Machine-learning estimates, not calculations

Within estimated HSE06, a pair made of a C substitutional on O and a vanadium interstitial in β-Ga$_{2}$O$_{3}$ is found to have a binding energy (positive if they attract) (C_O(+3) + vanadium_i(+2) → C_O–vanadium_i(+5)) of -0.98 eV.
Within ML-estimated HSE06, the nearest-neighbour pair of one F atom in an interstitial position and Cl at a site normally held by N in wurtzite GaN is found to have a neutral-state association energy of 3.61 eV.
Within ML-HSE06, Al on Zr's site next to interstitial Cu in Hf0.5Zr0.5O2 in hafnia's polar orthorhombic form, with Hf and Zr in alternate (001) planes is found to have a binding energy (positive if they attract) (Fermi level at the conduction band's bottom) of 0.34 eV.
Mg on B's site next to Ta on B's site in BN in F-43m was studied in surrogate HSE06, where its binding energy (attraction positive) for Mg_B(-1) + Ta_B(+1) → Mg_B–Ta_B(0) equals 1.08 eV.
The Ga_As-La_Ga complex in zinc-blende GaAs was studied in ML-predicted HSE06, where its complex binding energy, Ga_As(0) + La_Ga(0) → Ga_As–La_Ga(0) equals 0.45 eV.
Within ML-predicted HSE06, the Zn_Sn-Be_i complex in rutile SnO2 in P42/mnm is found to have a binding energy for Zn_Sn(-1) + Be_i(+2) → Zn_Sn–Be_i(+1) of 1.87 eV.
Within surrogate HSE06, zinc substituting for silicon next to a chromium atom at an interstitial site in α-quartz SiO2 in P3221 is found to have a stabilization energy of the pair in Zn_Si(-1) + Cr_i(+2) → Zn_Si–Cr_i(+1) of 4.03 eV.
The In-on-Zn substitution immediately neighbouring Ba occupying one Zn site in wurtzite ZnO was studied in ML-predicted HSE06, where its binding energy at E_F = the conduction band's bottom equals -0.01 eV.